Estimates, from a fitted model

For each compound: ML-estimated optical dielectric constant; ML-estimated bulk modulus K [gigapascals]; ML-estimated energy gap [eV]; ML-estimated formation enthalpy [eV per atom]; ML-estimated Debye temperature θ_D [K]
Cu$_{2}$P$_{3}$ | 14 95 1.20 -0.17 380
Cu$_{0.6}$Cd$_{0.4}$Cl | 3.7 32.3 3.03 -0.89 180
P4Pb9Se15 | 12 34.4 1.22 -0.36 150
Fe$_{4}$P$_{12}$Ir | 19 171 0.41 -0.53 650
LiEuO2 (space group Pna21) | 4.0 100 3.34 -2.94 380
Sr$_{2}$Mg$_{2}$Fe$_{12}$O$_{22}$ | 4.8 151 1.98 -2.04 500
Cd$_{0.88}$Mn$_{0.12}$Se | 6.3 52 1.97 -0.72 180
Dy$_{2}$Pt$_{2}$O$_{7}$ | 6.0 217 2.02 -2.24 400
SnSe$_{0.96}$I$_{0.04}$ | 17 32.6 0.92 -0.43 190
CdBi0.38Sb1.62Te4 | 30 36.6 0.39 -0.23 160
In$_{2}$Te$_{2}$O$_{3}$F$_{8}$ | 2.8 31.4 4.59 -2.13 230
hexagonal InAl$_{2}$N$_{3}$ (space group P6$_{3}$mc) | 4.7 176 3.47 -1.08 630
CsGaSiO$_{4}$ | 2.6 46.7 6.20 -2.71 330
Na$_{6}$Ni$_{9}$PbS$_{13}$ | 8 50 0.74 -0.71 290
LiHo(FeO$_{3}$)$_{2}$ | 7.6 147 0.78 -2.26 500
Au$_{2}$O$_{6}$ | 6.3 34.2 1.86 0.13 220